Machine-learning estimates for possibly hypothetical materials (not first-principles results):

[ML-DFT-r2SCAN] BaSb4 (Imma): resistivity times mean free path along worst axis = 75 ×10⁻¹⁶ Ω m²
[ML-DFT-r2SCAN] intermetallic IrAg8Zn2 (C2/m): resistivity times mean free path along worst axis = 17.0 ×10⁻¹⁶ Ω m²
[ML-DFT-r2SCAN] rhodium tin phosphide RhSnP2 (P63mc): resistivity times mean free path along worst axis = 29.5 ×10⁻¹⁶ Ω m²
[ML-DFT-r2SCAN] SrAu6In (C2/m): resistivity times mean free path along worst axis = 23.2 ×10⁻¹⁶ Ω m²
[ML-DFT-r2SCAN] TiTaC (C2/m): resistivity times mean free path along worst axis = 19.8 ×10⁻¹⁶ Ω m²
[ML-DFT-r2SCAN] manganese cobalt molybdenum phosphide MnCo3MoP14 (Pmn21): resistivity times mean free path along worst axis = 217 ×10⁻¹⁶ Ω m²
[ML-DFT-r2SCAN] Sr3Lu2B6Rh9 (Cm): resistivity times mean free path along worst axis = 38.5 ×10⁻¹⁶ Ω m²
[ML-DFT-r2SCAN] intermetallic Ta4WTc5 (P4/mmm): resistivity times mean free path along worst axis = 22.8 ×10⁻¹⁶ Ω m²
[ML-DFT-r2SCAN] intermetallic Y2Zn3Al (Pmm2): resistivity times mean free path along worst axis = 17.0 ×10⁻¹⁶ Ω m²
[ML-DFT-r2SCAN] Ba6Ga7Ag3GeAu3 (P-6c2): resistivity times mean free path along worst axis = 49.1 ×10⁻¹⁶ Ω m²
[ML-DFT-r2SCAN] magnesium iron cobalt carbide MgFeCoC (P4/nmm): resistivity times mean free path along worst axis = 65 ×10⁻¹⁶ Ω m²
[ML-DFT-r2SCAN] intermetallic Sr2RhZn (P21/m): resistivity times mean free path along worst axis = 37.0 ×10⁻¹⁶ Ω m²